| compound | symmetry | system | theory | frequency below which heat is carried (90%) [cm-1] |
|---|---|---|---|---|
| tetragonal Y2Zr2O5Se2 | I4/mmm, tetragonal | at T = 300 K | ML-r2SCAN | 237 |
| triclinic Sn(IO3)4 | P-1, triclinic | at T = 300 K | ML-r2SCAN+rVV10 | 211 |